Estimates for ideal, clean interfaces

bct In(001)/hexagonal BaAgSb(0001) interface | surrogate r2SCAN+rVV10 (remark: this method failed a lab check: work of separation) | work per unit area to separate the interface into two free surfaces 1.02 J m-2
full-Heusler Co2FeAl(110)/rhombohedral AgScO2(0001) interface | surrogate r2SCAN+rVV10 (remark: this method failed a lab check: work of separation) | work per unit area to separate the interface into two free surfaces 1.98 J m-2
Pcca BiGaO3(010) on R-3c IrF3(01-12) | surrogate r2SCAN+rVV10 | work per unit area to separate the interface into two free surfaces 0.77 J m-2
K2NiF4-type Ba2ZrS4(001)/SiO2(001) (I-42d) interface | surrogate r2SCAN+rVV10 | work per unit area to separate the interface into two free surfaces 1.87 J m-2
L12 ThRh3(111)/NaCl-type PaN(111) interface | surrogate r2SCAN+rVV10 | work per unit area to separate the interface into two free surfaces 4.66 J m-2
tetragonal W2B(001)/NaCl-type ThP(100) interface | surrogate r2SCAN+rVV10 | work per unit area to separate the interface into two free surfaces 3.14 J m-2
rhombohedral CuRhO2(01-12)/tetragonal SnO2(101) interface | surrogate r2SCAN+rVV10 | work per unit area to separate the interface into two free surfaces 1.73 J m-2
monoclinic InNbO4(010)/HfO2(001) (Pbca) interface | surrogate r2SCAN+rVV10 | work per unit area to separate the interface into two free surfaces 2.44 J m-2
CuAu(101)/NbB(111) (CrB type) | surrogate r2SCAN+rVV10 (remark: this method has passed no lab check, and failed one on pairs that react) | reversible work per unit area to separate the interface into two free surfaces 3.21 J m-2
hexagonal LaZn5(0001)/cubic LaMg2(111) interface | surrogate r2SCAN+rVV10 | work per unit area to separate the interface into two free surfaces 2.44 J m-2
cubic Nb3Pt(111)/hexagonal CaAgAs(10-10) interface | surrogate r2SCAN+rVV10 (remark: this method failed a lab check: work of separation) | work per unit area to separate the interface into two free surfaces 2.98 J m-2
monoclinic CaGa4O7(100)/monoclinic Te2O5(001) interface | surrogate r2SCAN+rVV10 | work per unit area to separate the interface into two free surfaces 1.11 J m-2
CsCl-type YAg(110)/rhombohedral IrF3(01-12) interface | surrogate r2SCAN+rVV10 (remark: this method failed a lab check: work of separation) | work per unit area to separate the interface into two free surfaces 3.53 J m-2
cubic HoTe(100)/tetragonal CrO2(110) interface | surrogate r2SCAN+rVV10 | work per unit area to separate the interface into two free surfaces 2.71 J m-2
P63/mmc Os(10-10) on I-42m Cu2ZnSiTe4(001) | surrogate r2SCAN+rVV10 (remark: this method failed a lab check: work of separation) | work per unit area to separate the interface into two free surfaces 2.01 J m-2
TiO2(112) (I41/amd)/tetragonal InGaP2(112) [zincblende (110)] interface | surrogate r2SCAN+rVV10 | work per unit area to separate the interface into two free surfaces 0.43 J m-2